Cd$_3$ZnSe$_4$ (P$\bar{4}$3m), Li$_{Zn}$ center by ML-r²SCAN+rVV10 with HSE06 band edges (remark: further charges may be stable) -> (0/−1) CTL above the VBM 0.09 eV